Surrogate-model predictions

compound	functional	remark	work of separation [J/m²]
P63/mmc Cr2AlC(10-10) on F-43m GaSb(110)	ML-estimated r2SCAN+rVV10	this method failed a lab check: work of separation	1.27
P4/mmm FePt(100) on Pm-3m TiRu(111)	ML-estimated r2SCAN+rVV10	-	4.76
Ti₂GaC (0001) on TiW (111) [bcc (111)]	ML-estimated r2SCAN+rVV10	-	4.36
NbO (100) on Mg (101̄1)	ML-estimated r2SCAN+rVV10	-	2.25